Surrogate-model predictions

[ML-estimated DFT-HSE06] wurtzite aluminum nitride in P63mc, As_N–Be_Al complex: binding energy E_b for neutral defects (energy released on pairing) = 1.89 eV
[ML-predicted DFT-HSE06] α-quartz silicon dioxide, N_i–O_i complex: binding energy E_b for N_i^× + O_i^× ⇌ (N_i-O_i)^× (energy released on pairing) = 2.68 eV
[ML-predicted DFT-HSE06] 4H-silicon carbide, B_C–Sn_C complex: binding energy E_b for Fermi energy at the valence band edge (energy released on pairing) = 1.34 eV
[ML-predicted DFT-HSE06] IGZO in P2/m, Sr_Ga–Ta_In complex, ordered mixed crystal: binding energy E_b for Sr_Ga^× + Ta_In^•• ⇌ (Sr_Ga-Ta_In)^•• (energy released on pairing) = 0.26 eV
[estimated DFT-HSE06] c-silicon, interstitial cobalt atom paired with an interstitial vanadium atom: binding energy E_b for neutral defects (energy released on pairing) = 0.93 eV
[ML-estimated DFT-HSE06] 2H-molybdenum disulphide in P63/mmc, Li_Mo–Lu_Mo complex: binding energy E_b for Li_Mo′ + Lu_Mo′ ⇌ (Li_Mo-Lu_Mo)′′ (energy released on pairing) = 0.4 eV
[estimated DFT-HSE06] θ-aluminum oxide, Nb_Al–P_O complex: binding energy E_b for Nb_Al^• + P_O′ ⇌ (Nb_Al-P_O)^× (energy released on pairing) = 1.4 eV
[ML-DFT-HSE06] rutile titania, As_Ti–Ba_Ti complex: binding energy E_b for Fermi level at the host's own trapped hole's level (energy released on pairing) = 0.49 eV
[estimated DFT-HSE06] ZB gallium(III) arsenide, v_As–F_i complex: binding energy E_b for neutral defects (energy released on pairing) = 2.46 eV
[estimated DFT-HSE06] B4 zinc(II) oxide, C_Zn–Ge_Zn complex: binding energy E_b for C_Zn^•• + Ge_Zn^•• ⇌ (C_Zn-Ge_Zn)^•••• (energy released on pairing) = -1.11 eV
[surrogate DFT-HSE06] zinc-blende InP in F-43m, Cu on In's site next to Fe on In's site: binding energy E_b for Cu_In′′ + Fe_In^× ⇌ (Cu_In-Fe_In)′′ (energy released on pairing) = 0 eV
[surrogate DFT-HSE06] tetragonal STO in I4/mcm, Re_Ti–Si_Sr complex: binding energy E_b for Re_Ti^• + Si_Sr^•• ⇌ (Re_Ti-Si_Sr)^••• (energy released on pairing) = 0.23 eV